Machine-learning estimates, not calculations

Compound, Theory, Remark, W_sep [J m-2]
orthorhombic RuAl₂ (101)/hexagonal AlN (101̄0), ML-r2SCAN+rVV10, -, 2.2
tetragonal YB₄ (100)/cubic Rb₂TeCl₆ (111), ML-r2SCAN+rVV10, this method failed a lab check: work of separation, 1.1
hexagonal NbN (101̄1)/rhombohedral SrCN₂ (011̄2), ML-r2SCAN+rVV10, this method failed a lab check: work of separation, 1.6
Pb (111) in contact with Li₂SiO₃ (100), ML-r2SCAN+rVV10, this method failed a lab check: a work of adhesion's change between two substrates, 0.3
hexagonal AlB₂ (0001)/tetragonal NiSi₃P₄ (102), ML-r2SCAN+rVV10, this method failed a lab check: work of separation, 1.4
cubic ScB₁₂ (111)/cubic LaPd₃ (111), ML-r2SCAN+rVV10, -, 3.2
orthorhombic Sr₂In₂O₅ (100)/tetragonal ZnGa₂Te₄ (100), ML-r2SCAN+rVV10, -, 1
orthorhombic SrHfO₃ (001)/orthorhombic CaSnO₃ (100), ML-r2SCAN+rVV10, -, 3.4
W (110) [Pm3̄n]/hexagonal WSe₂ (0001), ML-r2SCAN+rVV10, this method failed a lab check: work of separation, 1.1
tetragonal W₂B (001)/cubic GaP (100), ML-r2SCAN+rVV10, this method failed a lab check: work of separation, 3.9
Fm-3m Pt(111) on I4/mmm Gd2BiO2(001), ML-r2SCAN+rVV10, -, 3.9
orthorhombic Y₃Ge₄ (001)/tetragonal TaP (103), ML-r2SCAN+rVV10, -, 1.9
tetragonal Cr₅B₃ (112)/hexagonal Co (0001), ML-r2SCAN+rVV10, -, 5
trigonal Sb₂Te (0001)/cubic CoSi (100), ML-r2SCAN+rVV10, -, 1.2
hexagonal V₂AlC (0001)/orthorhombic K₂Se₃ (100), ML-r2SCAN+rVV10, this method failed a lab check: work of separation, 3.2
cubic NaBr (100)/cubic TlCl (110), ML-r2SCAN+rVV10, -, 0.3
tetragonal In (110)/rhombohedral Al₄C₃ (0001), ML-r2SCAN+rVV10, this method failed a lab check: work of separation, 0.6
orthorhombic ZrGe (001)/cubic Pt (110), ML-r2SCAN+rVV10, -, 4.2
tetragonal RuO₂ (100)/orthorhombic CrB (021), ML-r2SCAN+rVV10, -, 4.9
Ag (111) in contact with YAlO₃ (010), ML-r2SCAN+rVV10, this method failed a lab check: a work of adhesion's change between two substrates, 1.4
trigonal NiTe₂ (0001)/cubic Ir₂P (111), ML-r2SCAN+rVV10, -, 2.2
cubic Ac (100)/monoclinic MoO₂ (010), ML-r2SCAN+rVV10, -, 2.8
I4/mcm W2B(001) on P63/mmc NiSb(10-10), ML-r2SCAN+rVV10, -, 3
orthorhombic RuB₂ (110)/hexagonal LaSeF (101̄4), ML-r2SCAN+rVV10, this method failed a lab check: work of separation, 1.3